Predictions of a model fitted to DFT for known or invented materials (not simulated directly):

We ran ML-r2SCAN with HSE06 band edges on a Sc-on-Zn antisite in trigonal ZnSc2S4 (space group P-3m1, no. 164) (remark: further charges may be stable) and found that its transition level above valence band (+1/0) is 2.2 eV.
When crystalline HfZr on Al2O3 is calculated with ML-r2SCAN (remark: a learned potential made the glass; this method failed a lab check), the effective work function is 3.6 eV.
When tetragonal Ba2Al6SnTe12 (space group P4/n, no. 85) is calculated with ML-HSE06, on the structure from r2SCANh, the electronic permittivity in HSE06 is 7.2.
We ran ML-HSE06+SOC on Hg0.5625Cd0.4375S/In0.625Al0.375P on In0.125Ga0.875As(001) (remark: this method failed a lab check) and found that its hole barrier from the first layer into the second is -0.2 eV.